Estimated by a model fitted to DFT

Task: estimate the surrogate HSE06 result for the Mn_Hf-V_O pair in monoclinic HfO2 (remark: shallow levels aren't counted).
Answer: -2/-3 ionization level above the VBM 5.05 eV

Task: estimate the ML-estimated HSE06 result for the nearest-neighbour configuration of one Te atom in place of a host O atom and one C atom in place of a host O atom in sapphire (Al2O3) (remark: shallow levels aren't counted).
Answer: +6/+4 level, VBM-referenced 0.98 eV

Task: estimate the estimated HSE06 result for an extra K atom between lattice sites paired with the Be-on-Zr substitution at nearest-neighbour distance in monoclinic ZrO2 (remark: shallow levels aren't counted).
Answer: transition level for +1/-1 relative to the VBM 1.23 eV